Approximate values from a learned model for real and hypothetical materials.

Zr5Si3/SiGe(110) contact by ML-r2SCAN with HSE06 band edges (remark: this method failed a lab check) => electron barrier 0.55 eV
V3Ir on Si(110) by ML-r2SCAN with HSE06 band edges (remark: this method failed a lab check) => electron barrier 0.57 eV
CaBi2/Ge(110) contact by ML-r2SCAN with HSE06 band edges (remark: this method failed a lab check) => electron barrier 0.64 eV
TiCu2Al/ZnO(10-10) contact by ML-r2SCAN with HSE06 band edges (remark: this method failed a lab check) => electron barrier -0.23 eV
Nb3Ge/β-Ga2O3(100) contact by ML-r2SCAN with HSE06 band edges (remark: this method failed a lab check) => electron barrier 0.33 eV
ScGe/GaP(100) contact by ML-r2SCAN with HSE06 band edges (remark: this method failed a lab check) => electron barrier 0.90 eV
Er2Pt/Si(111) contact, with Mo segregated at the interface by ML-r2SCAN with HSE06 band edges (remark: this method failed a lab check; 4f levels left out) => electron barrier 0.36 eV
TaPt3/InAs(100) contact by ML-r2SCAN with HSE06 band edges (remark: this method failed a lab check) => electron barrier -0.29 eV
YZn on Ge(001) by ML-r2SCAN with HSE06 band edges (remark: this method failed a lab check) => electron barrier 0.27 eV
ErZn12 on Ge(001) by ML-r2SCAN with HSE06 band edges (remark: this method failed a lab check; 4f levels left out) => electron barrier 0.42 eV
Mo3Os/GaAs(100) contact by ML-r2SCAN with HSE06 band edges (remark: this method failed a lab check) => electron barrier 0.68 eV
Pt5Ga3/GaN(000-1) contact by ML-r2SCAN with HSE06 band edges (remark: this method failed a lab check) => electron barrier 1.26 eV
Ta2B/InGaP2(001) contact by ML-r2SCAN with HSE06 band edges (remark: this method failed a lab check) => electron barrier 0.75 eV
ZrIr2 on InAlAs2(001) by ML-r2SCAN with HSE06 band edges (remark: this method failed a lab check) => electron barrier 0.47 eV
CoSn2/SiGe(100) contact by ML-r2SCAN with HSE06 band edges (remark: this method failed a lab check) => electron barrier 0.78 eV
Fe3Sn/GaN(10-10) contact by ML-r2SCAN with HSE06 band edges (remark: this method failed a lab check) => electron barrier 1.08 eV